amorphous Ta₀.₆₂Sr₀.₃₈O₁.₉₃
functional: ML-r2SCAN+rVV10
remark: a learned potential made the glass
energy of formation ΔE_f: -3.20 eV/atom

amorphous Sn₀.₅₈Ga₀.₂₆Zn₀.₁₆O₁.₇₁
functional: ML-r2SCAN+rVV10
remark: a learned potential made the glass
energy of formation ΔE_f: -1.79 eV/atom

amorphous Hf₀.₄₈Al₀.₂₈Sr₀.₁₂Nb₀.₁₂O₁.₈
functional: ML-r2SCAN+rVV10
remark: a learned potential made the glass
energy of formation ΔE_f: -3.46 eV/atom

amorphous Fe61Co16B11W12
functional: ML-r²SCAN
remark: a learned potential made the glass
energy of formation ΔE_f: 0.15 eV/atom

amorphous S₃₅Te₆₅
functional: ML-r2SCAN+rVV10
remark: a learned potential made the glass
energy of formation ΔE_f: 0.13 eV/atom

amorphous Ge₀.₃₉Bi₀.₃Pb₀.₂₁Si₀.₁O₁.₆₄
functional: ML-r2SCAN+rVV10
remark: a learned potential made the glass
energy of formation ΔE_f: -1.70 eV/atom

amorphous Co₁₁Fe₄₆P₁₉Zr₂₄
functional: ML-r²SCAN
remark: a learned potential made the glass
energy of formation ΔE_f: -0.36 eV/atom

amorphous Ti₀.₆₉Zr₀.₃₁OxNy (N/(N+O) = 0.5)
functional: ML-r2SCAN+rVV10
remark: a learned potential made the glass
energy of formation ΔE_f: -2.45 eV/atom

amorphous Ca₀.₅₃B₀.₄Ti₀.₀₇O₁.₂₇
functional: ML-r2SCAN+rVV10
remark: a learned potential made the glass
energy of formation ΔE_f: -3.08 eV/atom

amorphous La₀.₄₉Al₀.₂₆Si₀.₂₅O₁.₆₂₅
functional: ML-r2SCAN+rVV10
remark: a learned potential made the glass
energy of formation ΔE_f: -3.47 eV/atom

amorphous Se₅₈Ta₂₁Te₂₁
functional: ML-r2SCAN+rVV10
remark: a learned potential made the glass
energy of formation ΔE_f: -0.52 eV/atom

amorphous Ta₀.₇₈Li₀.₂₂O₂.₀₆
functional: ML-r2SCAN+rVV10
remark: a learned potential made the glass
energy of formation ΔE_f: -2.96 eV/atom

amorphous Si70Sr16Al14 oxynitride with 72% N
functional: ML-r2SCAN+rVV10
remark: a learned potential made the glass
energy of formation ΔE_f: -1.69 eV/atom

amorphous C68B32 at 3.013 g/cm³
functional: ML-r2SCAN+rVV10
remark: a learned potential made the glass
energy of formation ΔE_f: 0.53 eV/atom

amorphous Ge₄₉Se₄₂Si₉
functional: ML-r2SCAN+rVV10
remark: a learned potential made the glass
energy of formation ΔE_f: -0.09 eV/atom

amorphous Al₀.₈₂Ge₀.₁₄Zr₀.₀₄O₁.₅₉
functional: ML-r2SCAN+rVV10
remark: a learned potential made the glass
energy of formation ΔE_f: -3.00 eV/atom